Estimates for ideal, clean interfaces

Compound; Theory; Remark; Work of separation [J/m²]
trititanium aluminide (10-10) [P63/mmc]/titanium disulfide (0001) [P-3m1] stack; ML-estimated r2SCAN+rVV10; this method failed a lab check: work of separation; 3